formula & symmetry & functional & hole mass (in the ab plane) [m_e] \\
\hline
Fr2 H7 Mg2 Na1 & I4/mmm, tetragonal & ML-DFT (r2SCAN) & 0.94 \\
RbFeI4 & R3c & ML-r2SCAN+rVV10 & 2.28 \\
Ag1 Au1 Ca1 F6 & P-31c, trigonal & ML-r2SCAN+U & 4.2 \\
Cl7 Fr2 Li1 & I4/mmm, tetragonal & ML-r2SCAN+rVV10 & 3.3 \\